Surrogate-model predictions

With ML-HSE06, we obtain for a nearest-neighbor pair of a fluorine interstitial and carbon replacing a gallium atom in wurtzite GaN (remark: shallow levels aren't counted) a location of ε(+2/+1) above the valence band edge of 0.46 eV. Calculations on interstitial Cu next to interstitial Cu in α-quartz SiO2 with ML-HSE06 (remark: shallow levels aren't counted) yield a E(+2/0) − E_VBM of 4.11 eV. With ML-predicted HSE06, we obtain for the first-neighbour pair formed by substitutional Cu on the Ti site and the Lu-on-Ti substitution in anatase TiO2 (remark: shallow levels aren't counted) a -3/-4 level, VBM-referenced of 2.06 eV. Calculations on Si on O's site next to Sn on In's site in bixbyite In2O3 [Ia-3] with surrogate HSE06 (remark: shallow levels aren't counted) yield a +1/0 ionization level above the VBM of 1.96 eV. Calculations on Mg occupying one Hf site adjacent to substitutional As on the Hf site in monoclinic HfO2 with ML-estimated HSE06 (remark: shallow levels aren't counted) yield a (-1/-3) level measured from the valence band maximum of 3.69 eV. Calculations on a nearest-neighbor pair of an extra, interstitial Mn atom and C at a Ge site in diamond-cubic Ge [Fd-3m] with ML-HSE06 (remark: shallow levels aren't counted) yield a thermodynamic +2/+1 level above the valence band of 0.09 eV. Calculations on one N atom in place of a host O atom as a nearest neighbour of one K atom in place of a host Si atom in orthorhombic Si2N2O with surrogate HSE06 (remark: shallow levels aren't counted) yield a 0/-1 thermodynamic level (from VBM) of 1.96 eV. With ML-predicted HSE06, we obtain for Mg substituting for Si beside an In_Si substitution in SiGe, ordered as zinc blende (the real alloy is random) (remark: shallow levels aren't counted) a 0/-1 charge-state transition energy above the VBM of 0.11 eV.